Estimates, from a fitted model

Columns: ML-estimated total thermal conductivity [W/(cm K)]; ML-estimated atomic volume Ω [Å³]; ML-estimated Debye temperature Θ_D [K]; ML-estimated enthalpy of formation from the elements [eV/atom]
Ag$_{3}$As$_{7}$Sn 0.010, 22.3, 227, -0.02
cubic CaCl$_{3}$K [Pm$\bar{3}$m] 0.020, 29.0, 258, -2.6
Al$_{3}$H$_{20}$Pr$_{3}$Sr 0.030, 10.11, 475, -0.38
InNiSc 0.16, 17.89, 299, -0.54
V4ZnS8 0.023, 17.45, 387, -1.0
F$_{4}$LiPr 0.037, 12.65, 373, -4.0
La$_{2}$MnO$_{5}$ 0.028, 14.08, 395, -3.2
FeTe$_{2}$Tl 0.013, 28.7, 141, -0.23